Rough figures, taken from calculations and perturbed at random.

Our approximate DFT-HSE06 estimate of the metastable charge-state transition level (−/0) under the CBM for the H interstitial in cubic Sc2O3 is about 3.03 eV.
The metastable donor ionization energy (0/+) for a Sc atom occupying a Ce lattice site in ceria (CeO2) (remark: the host may rearrange around Sc_Ce(+1)), according to approximate DFT-HSE06, is about 2.65 eV.
With approximate DFT-HSE06, the metastable charge-state transition level (2−/−) under the CBM for the H interstitial paired with a P atom occupying a Te lattice site in ZnTe (F-43m, No. 216) is 0.75 eV.
Based on approximate DFT-HSE06, the metastable donor ionization energy (0/+) for the S vacancy paired with the S vacancy in cubic ZnS is estimated at 2.1 eV.
In approximate DFT-HSE06, the metastable charge-state transition level (2−/−) under the CBM associated with Zn on In's site next to Zn on In's site in bixbyite In2O3 (Ia-3) is about 1.3 eV.
We consider a N atom occupying an O lattice site paired with an In atom occupying a Sn lattice site in rutile SnO2, for which the approximate DFT-HSE06 metastable charge-state transition level (2+/3+) under the CBM is about 1.0 eV.
Modelling a Ti atom occupying a Zr lattice site paired with a Ca atom occupying a Zr lattice site in monoclinic ZrO2 (P21/c, No. 14) (remark: the host may rearrange around Ca_Zr–Ti_Zr(0)) with approximate DFT-HSE06, one finds that the metastable charge-state transition level (−/0) under the CBM is 3.91 eV.
Applied to Hf on Ga's site next to S on O's site in beta-Ga2O3 (C2/m), approximate DFT-HSE06 gives the metastable charge-state transition level (+/2+) under the CBM as 3.37 eV.
Modelling the Zr vacancy paired with a Ti atom occupying a Zr lattice site in baddeleyite (ZrO2) (remark: the host may rearrange around Ti_Zr–v_Zr(0); Ti_Zr–v_Zr can rearrange into a lower defect) with approximate DFT-HSE06, one finds that the metastable charge-state transition level (−/0) under the CBM is about 3.50 eV.
